orthorhombic GeSe(001)/stannite Ag2ZnSnS4(103) heterojunction by ML-r²SCAN+rVV10 with HSE06 band edges => VBO (GeSe − Ag2ZnSnS4) 0.7 eV
P31c Si3N4(10-10) on P-1 Mg2V2O7(001) by ML-r²SCAN+rVV10 with HSE06 band edges => VBO (Si3N4 − Mg2V2O7) 2.3 eV
monoclinic MgGeO3(110)/cubic InP(111)A heterojunction, lattice match 2 by ML-r²SCAN+rVV10 with HSE06 band edges => VBO (MgGeO3 − InP) -3.3 eV
trigonal CaI2(0001)/trigonal La2O3(0001) heterojunction by ML-r²SCAN+rVV10 with HSE06 band edges => VBO (CaI2 − La2O3) -0.7 eV
rhombohedral CdCl2(0001)/cubic PbS(100) heterojunction by ML-r²SCAN+rVV10 with HSE06 band edges => VBO (CdCl2 − PbS) -4.5 eV
monoclinic HgCdO2(11-1)/cubic Ge(110) heterojunction by ML-r²SCAN+rVV10 with HSE06 band edges => VBO (HgCdO2 − Ge) -1.8 eV
α-SnWO4(010)/orthorhombic BaSiO3(001) heterojunction by ML-r²SCAN+rVV10 with HSE06 band edges => VBO (SnWO4 − BaSiO3) 2.0 eV
Fm-3m MgSe(100) on F-43m BN(110) by ML-r²SCAN+rVV10 with HSE06 band edges => VBO (MgSe − BN) 2.3 eV
hexagonal BeO(11-20)/tetragonal CdZnTe2(001) [zincblende (100)] heterojunction by ML-r²SCAN+rVV10 with HSE06 band edges => VBO (BeO − CdZnTe2) -4.1 eV
P41212 SiO2(001) on R-3m NaYS2(0001) by ML-r²SCAN+rVV10 with HSE06 band edges => VBO (SiO2 − NaYS2) -2.9 eV
rhombohedral Sb2Te2Se(0001)/trigonal AgScSe2(10-10) heterojunction by ML-r²SCAN+rVV10 with HSE06 band edges => VBO (Sb2Te2Se − AgScSe2) 0.6 eV
monoclinic ScTaO4(010)/rhombohedral Ga2O3(01-12) heterojunction by ML-r²SCAN+rVV10 with HSE06 band edges => VBO (ScTaO4 − Ga2O3) -0.4 eV